Estimates, from a fitted model

Columns: ML-estimated Debye temperature [K]; ML-estimated volume per atom [Å³ per atom]; ML-estimated highest phonon frequency [cm^-1]; ML-estimated bulk modulus B [GPa]
La3(C3Ir4)2 = 304, 14.69, 822, 213
Sn6ZrTe6 = 198, 30.5, 129, 37.0
Sc3O = 453, 17.59, 391, 94
Eu2OIn3 = 207, 24.3, 238, 52
Co0.13Fe0.87Se = 217, 18.58, 285, 40.9
SnPt3N = 199, 14.86, 480, 194
Mn0.4W0.6 = 357, 14.08, 335, 278
SrAl0.91Ga0.09Ge (space group P-6m2) = 260, 25.2, 370, 49.9
Sr2CuTe0.44W0.56S6 = 250, 23.0, 462, 41.9
SnAg2SrSe4 (space group I222) = 162, 26.6, 236, 35.9
FeGa8Yb2 = 280, 18.08, 261, 78
Ru4Sn12Sm (space group Im-3) = 259, 21.8, 230, 100
Fe3Si2 = 493, 11.82, 437, 185
CuSrSb3 = 208, 26.8, 180, 49.8
Ni3SrN = 289, 13.68, 519, 116
Cu2EuP2 = 296, 16.87, 313, 81